Crystal  Functional  Remark  Estimated optical band gap E$_{g}$ from the Tauc plot [eV]
a-(ZrO$_{2}$)$_{0.93}$(Sc$_{2}$O$_{3}$)$_{0.07}$  ML-r2SCAN with HSE06's shift  a learned potential made the glass; this method failed a lab check  5.10